These calculated values have been blurred a little, so none is exact

At the approximate HSE06 hybrid DFT level, Ca on Hf's site next to S on O's site in monoclinic HfO2 (P21/c) (remark: the host may rearrange around Ca_Hf(0)) shows a binding energy E_b for neutral pair from neutral constituents (positive = bound) of 3.79 eV.
At the approximate HSE06 hybrid DFT level, Cd on Ga's site next to F on N's site in wurtzite GaN (P63mc) shows a binding energy E_b for Cd_Ga^-1 + F_N^+2 ⇌ (Cd_Ga-F_N)^+1 (positive = bound) of 1.87 eV.